Machine-learning estimates, not calculations

formula  system  method  remark  E(+2/+1) − E_VBM [eV]
monoclinic HfO2  interstitial Cu atom next to a single Ni atom replacing Hf  ML-estimated HSE06  shallow levels aren't counted  0.77